1. Rb₁₀Gd₃Ho₅O₁₇ (space group P1): ML-HSE06 (remark: 4f levels left out) predicted band gap 4.26 eV
2. BaCr₃(P₂O₇)₂ (space group P2₁/c): ML-HSE06 predicted band gap 3.64 eV
3. Mg₄Si₃Ge₃Sb₂O₁₃ (space group P1̄): ML-HSE06 predicted band gap 2.48 eV
4. Zn₂Pt₃O₈ (space group C2/m): ML-HSE06 predicted band gap 2.79 eV
5. AgMg(CO₃)₂ (space group P1̄): ML-HSE06 predicted band gap 2.05 eV
6. Li₁₀La₁₄O₂₅Cl₂ (space group F23): ML-HSE06 predicted band gap 4.84 eV
7. GeAs4S7 (space group C2/m): ML-HSE06 predicted band gap 0.95 eV
8. Cs₂SiAt₅F (space group Pban): ML-HSE06 predicted band gap 2.17 eV
9. FeTh5Se4 (space group C2/m): ML-HSE06 predicted band gap 0.00 eV
10. K₂Mg₂Hf₃N₆ (space group R3̄m): ML-HSE06 predicted band gap 2.39 eV
11. CaFeSnSb2(PO4)6 (space group R3): ML-HSE06 predicted band gap 1.47 eV
12. Tl₂Hf₁₂O₂₅ (space group P1): ML-HSE06 predicted band gap 4.03 eV
13. Y₄C₃ (space group P3₁21): ML-DD-r2SCANH predicted band gap 0.98 eV
14. Tl2SeO3 (space group P-3): ML-HSE06 predicted band gap 3.33 eV
15. CsPdRhF₆ (space group R3m): ML-HSE06 predicted band gap 3.06 eV
16. ScAlTe₃ (space group C2/c): ML-HSE06 predicted band gap 1.30 eV
17. C4S3 (space group R3m): ML-HSE06 predicted band gap 3.05 eV
18. TbCrB4 (space group Pbam): an ML model of an optimally tuned hybrid (remark: 4f levels left out) predicted band gap 0.36 eV
19. Ti₇Pb₁₆WO₄₈ (space group P1): ML-HSE06 predicted band gap 0.98 eV
20. CuNiH₄ (space group P2₁/c): ML-HSE06 predicted band gap 0.00 eV
21. Na(NH₃)₂Cl (space group C2/c): ML-HSE06 predicted band gap 5.88 eV
22. CuAl₂SbO₆ (space group P2₁2₁2): ML-HSE06 predicted band gap 1.91 eV
23. BaGeS₃ (space group P2₁/c): ML-HSE06 predicted band gap 3.34 eV
24. Cs₂Sn₂O₃ (space group P4₂/nnm): ML-HSE06 predicted band gap 1.93 eV